Estimated by a model fitted to DFT

formula  space group  case  method  remark  result
alpha-Al2O3  R-3c  interstitial H next to interstitial vanadium (V, which isn't a vacancy)  ML-hybrid DFT (HSE06)  shallow levels aren't counted  transition level above valence band (+3/+2) 3.4 eV
hexagonal La2O3  P-3m1  1NN complex of the Zr_La substitutional defect with a single Li interstitial  estimated HSE06  shallow levels aren't counted  transition level above valence band (0/-1) 5.11 eV
antiferrodistortive SrTiO3  -  B atom occupying a Sr site next to a Li atom occupying a Sr site  surrogate HSE06  -  charge-neutral pair binding energy 2.97 eV
zinc-blende ZnTe  -  complex of a Si atom occupying a Zn site and a Fe_i interstitial  ML-HSE06  shallow levels aren't counted  transition level above valence band (0/-2) 2.15 eV